Machine-learning estimates, not calculations

Crystal; Theory; Remark; Work of separation (WoS) [J/m2]
rhombohedral Ni3C(10-14)/wolframite-type ZnWO4(111); ML-estimated r2SCAN+rVV10; this method failed a lab check: work of separation; 1.7
WC-type ZrTe(10-10)/chalcopyrite CuInTe2(110); ML-estimated r2SCAN+rVV10; this method failed a lab check: work of separation; 0.2
tetragonal Ti5Te4(110)/cubic Yb(100); ML-estimated r2SCAN+rVV10; -; 1.3
Pnma LaBO3(100) on Cmc21 Bi2SiO5(110); ML-estimated r2SCAN+rVV10; -; 1
orthorhombic Ta5B6(010)/rutile-type IrO2(100); ML-estimated r2SCAN+rVV10; -; 4.1
I4/mmm ZrAl3(001) on Fm-3m Au(111); ML-estimated r2SCAN+rVV10; -; 2.9
trigonal MgCl2(0001)/tetragonal MgH2(100); ML-estimated r2SCAN+rVV10; -; 0.1
hexagonal Tb(10-11)/cubic YH2(111); ML-estimated r2SCAN+rVV10; -; 1.8
rhombohedral KLaS2(10-11)/trigonal MgI2(0001); ML-estimated r2SCAN+rVV10; -; 0.2
tetragonal CoPt(001)/β-BiF3(010); ML-estimated r2SCAN+rVV10; this method failed a lab check: work of separation; 1
Fm-3m Pt(110) on P4/mbm YB4(100); ML-estimated r2SCAN+rVV10; -; 4.6
trigonal TiTe2(0001)/rhombohedral SrSn2As2(0001); ML-estimated r2SCAN+rVV10; -; 0.4